Predictions of a model fitted to DFT (not calculations).

crystal & method & remark & material density [g cm⁻³] \\
\hline
CoHfSiP amorphous alloy (atomic ratio Co:Hf:Si:P = 47:14:24:15) & ML-r²SCAN & a learned potential made the glass & 8.52 \\
a-SnTeSe (atomic ratio Sn:Te:Se = 16:7:77) & ML-r²SCAN+rVV10 & a learned potential made the glass & 4.65 \\
a-Zn–Sc–Sn–O (22.6 at.% Zn, 15.2 at.% Sc, 5.6 at.% Sn and 56.6 at.% O) & ML-r²SCAN+rVV10 & a learned potential made the glass & 5.15 \\
a-GeTeSe (atomic ratio Ge:Te:Se = 15:68:17) & ML-r²SCAN+rVV10 & a learned potential made the glass & 5.28 \\
a-Hf–La–Y–O (15.2 at.% Hf, 12.2 at.% La, 9.6 at.% Y and 63 at.% O) & ML-r²SCAN+rVV10 & a learned potential made the glass & 7.22 \\
amorphous Na54Zn31In15 oxide & ML-r²SCAN+rVV10 & a learned potential made the glass & 4.42 \\
a-La–Al–Zr–O (20 at.% La, 15.3 at.% Al, 3.9 at.% Zr and 60.8 at.% O) & ML-r²SCAN+rVV10 & a learned potential made the glass & 5.20 \\
a-Zr–Te–Mg–O (16 at.% Zr, 15.7 at.% Te, 2.4 at.% Mg and 65.9 at.% O) & ML-r²SCAN+rVV10 & a learned potential made the glass & 5.23 \\
a-Ba–Si–Hf–Ta–O (14.2 at.% Ba, 10.8 at.% Si, 8.2 at.% Hf, 4.1 at.% Ta and 62.6 at.% O) & ML-r²SCAN+rVV10 & a learned potential made the glass & 5.65 \\
a-Si–Al–B–O (22.7 at.% Si, 9.2 at.% Al, 3.5 at.% B and 64.5 at.% O) & ML-r²SCAN+rVV10 & a learned potential made the glass & 2.30 \\
a-P–Zn–Ti–O (19.7 at.% P, 8.2 at.% Zn, 4.9 at.% Ti and 67.2 at.% O) & ML-r²SCAN+rVV10 & a learned potential made the glass & 3.18 \\
CaFeZr amorphous alloy (atomic ratio Ca:Fe:Zr = 63:23:14) & ML-r²SCAN & a learned potential made the glass & 2.58 \\
amorphous Zr54Al29Fe17 oxide & ML-r²SCAN+rVV10 & a learned potential made the glass & 4.89 \\
amorphous Si77Al13Co10 oxynitride with 44% N & ML-r²SCAN+rVV10 & a learned potential made the glass & 2.95 \\
a-AsTeSe (atomic ratio As:Te:Se = 47:15:38) & ML-r²SCAN+rVV10 & a learned potential made the glass & 4.71 \\
amorphous S43Ag20Te37 & ML-r²SCAN+rVV10 & a learned potential made the glass & 5.29 \\
a-Ta–Al–Ba–Ti–O (18.6 at.% Ta, 4.9 at.% Al, 4.9 at.% Ba, 4.2 at.% Ti and 67.3 at.% O) & ML-r²SCAN+rVV10 & a learned potential made the glass & 6.47 \\
a-Ga–Sn–Zn–O (13.6 at.% Ga, 13.2 at.% Sn, 13.2 at.% Zn and 60 at.% O) & ML-r²SCAN+rVV10 & a learned potential made the glass & 5.92 \\
a-Si–Ca–O–N (25.7 at.% Si, 17.1 at.% Ca, 34.9 at.% O and 22.3 at.% N) & ML-r²SCAN+rVV10 & a learned potential made the glass & 2.88 \\
a-GeSiTe (atomic ratio Ge:Si:Te = 38:9:53) & ML-r²SCAN+rVV10 & a learned potential made the glass & 5.19 \\
amorphous Zn54In32Ga14 oxide & ML-r²SCAN+rVV10 & a learned potential made the glass & 6.02 \\
amorphous Ge63As8Te20Se9 & ML-r²SCAN+rVV10 & a learned potential made the glass & 5.26 \\
a-Ta–Si–La–O (15.4 at.% Ta, 9 at.% Si, 7.7 at.% La and 67.9 at.% O) & ML-r²SCAN+rVV10 & a learned potential made the glass & 6.09 \\
a-Al–Y–La–O–N (26.9 at.% Al, 8 at.% Y, 7.2 at.% La, 47.5 at.% O and 10.4 at.% N) & ML-r²SCAN+rVV10 & a learned potential made the glass & 4.24 \\
NiLaP amorphous alloy (atomic ratio Ni:La:P = 61:17:22) & ML-r²SCAN & a learned potential made the glass & 7.34 \\
FeZrB amorphous alloy (atomic ratio Fe:Zr:B = 73:9:18) & ML-r²SCAN & a learned potential made the glass & 7.27 \\
amorphous Al47Si46Zr4P3 oxynitride with 46% N & ML-r²SCAN+rVV10 & a learned potential made the glass & 3.10 \\
a-InSbTeSe (atomic ratio In:Sb:Te:Se = 33:24:15:28) & ML-r²SCAN+rVV10 & a learned potential made the glass & 5.87 \\
a-SbPTeS (atomic ratio Sb:P:Te:S = 7:26:38:29) & ML-r²SCAN+rVV10 & a learned potential made the glass & 4.18 \\
a-Ge–Bi–Zr–O (13.4 at.% Ge, 10.9 at.% Bi, 10.9 at.% Zr and 64.9 at.% O) & ML-r²SCAN+rVV10 & a learned potential made the glass & 6.02 \\
a-Bi–Sn–Ge–Te–O (26 at.% Bi, 5.3 at.% Sn, 4.1 at.% Ge, 2.3 at.% Te and 62.3 at.% O) & ML-r²SCAN+rVV10 & a learned potential made the glass & 7.66 \\
a-WSbS (atomic ratio W:Sb:S = 11:58:31) & ML-r²SCAN+rVV10 & a learned potential made the glass & 5.62 \\